Learned estimates of DFT results for known or invented materials.

Calculations on Ni2BaGe (Pnma) with ML-r2SCAN yield a sunlight absorbed by an opaque piece of 46.4 %.
With ML-r2SCAN, we obtain for HfSi3Sn4PdRh3 (C222) a sunlight absorbed by an opaque piece of 45.5 %.
With ML-r2SCAN, we obtain for Zn3Ni4Ga2 (C2/m) a sunlight absorbed by an opaque piece of 38.1 %.
Calculations on Sr2Pd6BP (R-3m) with ML-r2SCAN yield a sunlight absorbed by an opaque piece of 46.9 %.
With ML-r2SCAN, we obtain for Ni42Co18InLa2Ge10 (Fmmm) a sunlight absorbed by an opaque piece of 35.4 %.
With ML-r2SCAN, we obtain for ScSmSi (P-4m2) a sunlight absorbed by an opaque piece of 53.0 %.
Calculations on Pd3Ca12Ta (Pmmm) with ML-r2SCAN yield a sunlight absorbed by an opaque piece of 35.4 %.
Calculations on La5YMg6 (Immm) with ML-r2SCAN yield a sunlight absorbed by an opaque piece of 40.0 %.
Calculations on InCd2Pd (F-43m) with ML-r2SCAN yield a sunlight absorbed by an opaque piece of 30.1 %.
With ML-r2SCAN, we obtain for AlPd5Tl4 (P4/mmm) a sunlight absorbed by an opaque piece of 30.5 %.
With ML-r2SCAN, we obtain for Y2ScZn2In4Pt6 (P4/mmm) a sunlight absorbed by an opaque piece of 36.9 %.
Calculations on YbSm2Al9Pd6 (P6/mmm) with ML-r2SCAN yield a sunlight absorbed by an opaque piece of 37.2 %.
With ML-r2SCAN, we obtain for N3Mg (P63/mmc) a sunlight absorbed by an opaque piece of 54.4 %.
Calculations on YbIn2 (Amm2) with ML-r2SCAN yield a sunlight absorbed by an opaque piece of 36.2 %.
With ML-r2SCAN, we obtain for Pt6Sr2SiTe (R-3m) a sunlight absorbed by an opaque piece of 45.3 %.
Calculations on InAuV4Te2 (P-6m2) with ML-r2SCAN yield a sunlight absorbed by an opaque piece of 51.9 %.
Calculations on Nd6MgS8 (Fm-3m) with ML-r2SCAN+rVV10 yield a sunlight absorbed by an opaque piece of 52.4 %.
With ML-r2SCAN, we obtain for Cu2Zr3Ge7 (R-3m) a sunlight absorbed by an opaque piece of 36.8 %.
Calculations on MgNiLa (P-6m2) with ML-r2SCAN yield a sunlight absorbed by an opaque piece of 36.0 %.
With ML-r2SCAN, we obtain for MgCa9Zr2 (P4/mmm) a sunlight absorbed by an opaque piece of 35.7 %.
With ML-r2SCAN, we obtain for Y2Pd6FeB (R-3m) a sunlight absorbed by an opaque piece of 43.3 %.
With ML-r2SCAN, we obtain for ordered La2Ni4Sn1.5Ge1.5Sb (P-4m2) a sunlight absorbed by an opaque piece of 46.1 %.
With ML-r2SCAN, we obtain for Zn2Pd2Ba (I4/mmm) a sunlight absorbed by an opaque piece of 38.7 %.
With ML-r2SCAN, we obtain for YRu4Sc12 (Im-3) a sunlight absorbed by an opaque piece of 45.5 %.
With ML-r2SCAN, we obtain for AlMg4S3 (Cmmm) a sunlight absorbed by an opaque piece of 59.2 %.
Calculations on Rh2In2Cr2Mg (I4mm) with ML-r2SCAN yield a sunlight absorbed by an opaque piece of 45.3 %.
Calculations on YPt5Ag2 (Immm) with ML-r2SCAN yield a sunlight absorbed by an opaque piece of 36.3 %.
With ML-r2SCAN, we obtain for Ni4ZnMn8Ge3 (C2/c) a sunlight absorbed by an opaque piece of 44.2 %.
With ML-r2SCAN+rVV10, we obtain for BiLa4Se2O (Imma) a sunlight absorbed by an opaque piece of 61.8 %.
With ML-r2SCAN, we obtain for LaAu2Si (C2/m) a sunlight absorbed by an opaque piece of 46.1 %.
Calculations on S6MgNi (R-3m) with ML-r2SCAN yield a sunlight absorbed by an opaque piece of 61.8 %.
Calculations on Ba3Zn2Ni3Sb4Pt2 (P4mm) with ML-r2SCAN yield a sunlight absorbed by an opaque piece of 49.7 %.